Estimates, from a fitted model

In Cu$_6$Ge$_5$, ML-estimated melting temperature T_m is 924 K. In YbSi2, ML-estimated melting temperature T_m is 2155 K. In BeSiAs$_2$, ML-estimated melting temperature T_m is 1777 K. In Ag$_2$Mn$_2$SnSe$_6$, ML-estimated melting temperature T_m is 930 K.